Rough figures, taken from calculations and perturbed at random

Ba on Hf's site next to Ba on Hf's site in monoclinic HfO2 [P21/c] was studied in approximate DFT-HSE06 (remark: the host may rearrange around Ba_Hf(0)), where its binding energy Eb (Ba_{Hf}⁰ + Ba_{Hf}⁰ ⇌ (Ba_{Hf}-Ba_{Hf})⁰, positive = bound) equals 1.71 eV.
A C self-interstitial next to a S substitutional on C (Cᵢ–S_{C}) in 4H-silicon carbide was studied in approximate DFT-HSE06 (remark: S_C–C_i(+3) is lower with its parts further apart; the host may rearrange around S_C–C_i(+3)), where its binding energy Eb (Fermi level at the valence band maximum, positive = bound) equals -2.36 eV.